triclinic K2Ba2Ga4Ge2Te11 (No. 2) was studied in ML-DFT (r2SCAN), where its electron effective mass equals 0.63 electron masses.
monoclinic Zr2GeO6 (No. 15) was studied in ML-DFT (r2SCAN), where its electron effective mass equals 2.18 electron masses.
monoclinic Ga7Sn2I16Br3 (No. 6) was studied in ML-r2SCAN+rVV10, where its electron effective mass equals 0.99 electron masses.
Ra2GdAg5S6 (C2/m) was studied in ML-DFT (r2SCAN), where its electron effective mass equals 0.53 electron masses.
rhombohedral MgTiF6 (No. 148) was studied in ML-r2SCAN+U, where its electron effective mass equals 28 electron masses.
cubic Ba2YSbS6 (No. 225) was studied in ML-DFT (r2SCAN), where its electron effective mass equals 0.225 electron masses.
orthorhombic Bi2Mg5NiO9 (No. 39) was studied in ML-r2SCAN+U, where its electron effective mass equals 0.48 electron masses.
monoclinic C14H14LaN5O2 (No. 13) was studied in ML-r2SCAN+rVV10, where its electron effective mass equals 5.1 electron masses.
orthorhombic HfZrOsPdSb2 (No. 25) was studied in ML-DFT (r2SCAN), where its electron effective mass equals 0.87 electron masses.
Ca2MgN2 (Ibam) was studied in ML-DFT (r2SCAN), where its electron effective mass equals 0.34 electron masses.
Within ML-r2SCAN, without spin-orbit coupling, over all directions, monoclinic Cs2SiTe3 (No. 12) is found to have an electron effective mass of 1.07 electron masses.
Within ML-r2SCAN+rVV10, monoclinic Ca2P3 (No. 14) is found to have an electron effective mass of 0.80 electron masses.